Predictions of a model fitted to DFT for possibly hypothetical materials (not simulated directly):

| crystal | space group | method | static k value |
|---|---|---|---|
| Ag1 P1 S2 Sn1 | Cmc2_1 | ML-r²SCAN | 26.7 |
| Ba4Nb2TeO12 | R3m | ML-r²SCAN | 33.2 |
| Au1 F12 Na3 | C2/m | ML-PBEsol+U | 5.21 |
| F6 Hg1 Ru1 | P-1 | ML-PBEsol+U | 7.9 |
| Ba2 Eu1 O8 P2 | R-3m | ML-r²SCAN+rVV10, with HSE06's ε∞ | 12.7 |
| La12Ge5Bi3N9O19 | P63 | ML-r²SCAN | 25.0 |
| Ba1 Co1 Cu1 Lu1 O5 | P4mm | ML-r²SCAN+U and HSE06 | 16.6 |
| CdBeTe2 | I-42d | ML-r²SCAN and r²SCAN+rVV10 | 9.9 |
| Al1 Ca1 Mn1 O4 | Pnma | ML-r²SCAN+U and HSE06 | 11.2 |
| Cu1 Mg1 O8 S2 | P2_1/c | ML-r²SCAN and HSE06 | 6.20 |
| Cu1 Se2 Y1 | R-3m | ML-r²SCAN | 11.6 |
| O4 V1 Y1 | C2/m | ML-r²SCANh | 11.0 |